Surrogate-model predictions

With ML-predicted HSE06, we obtain for S on O's site next to Si on Ti's site in anatase TiO2 (remark: shallow levels aren't counted) a transition level for +6/+4 relative to the VBM of 1.8 eV.
Calculations on the As-on-O substitution adjacent to the Nb-on-Hf substitution in monoclinic HfO2 with ML-HSE06 (remark: shallow levels aren't counted) yield a position of the -1/-2 level above the VBM of 4.73 eV.